Machine-learning estimates, not calculations

{"formula": "HfO2", "sg": "Pca21", "case": "Ba on Hf's site next to Na on Hf's site", "xc": "estimated HSE06", "binding energy (positive if they attract) (between neutral defects) [eV]": 1.64}